Estimates, from a fitted model

For each compound: ML-estimated formation enthalpy [eV/atom]; ML-estimated highest phonon frequency [cm^-1]; ML-estimated bulk modulus [gigapascals]; ML-estimated linear thermal expansion coefficient [10⁻⁶/K]; ML-estimated Debye characteristic temperature [kelvin]
Li3ErGa3Cu4Ag is -0.30, 390, 80, 19, 290
VSn is -0.17, 300, 100, 11, 340
YbGa3 is -0.47, 220, 70, 19, 260
Ba5Ta2Nb4O20 is -3.22, 880, 110, 10, 380
Hf2Na6O7 is -2.64, 650, 72, 18, 430
H2CO3 is -1.22, 3100, 11, 39, 320
K5AlMo2Br4Cl12 is -1.65, 420, 15, 32, 170
Y2Se3 is -2.14, 220, 55, 10, 250
Rb2TaF6 [No. 225] is -3.27, 600, 22, 27, 200
Zn4P3 is -0.34, 360, 73, 12, 340
Ag0.6Ge0.4 is 0.07, 210, 90, 21, 220
Fe4Si is -0.18, 340, 160, 12, 460
ZrCS4 is -0.76, 1200, 21, 14, 230
Fe7S2 is -0.17, 420, 140, 10, 320
Rb4CdF6 is -2.79, 320, 31, 25, 230
BaCO2 is -2.23, 1500, 53, 17, 250